Learned estimates of DFT results for known or invented materials (not calculations):

NiFe2Bi3(PO4)6 (P1)
functional: ML-r2SCAN+U
estimated band-gap energy: 0.27 eV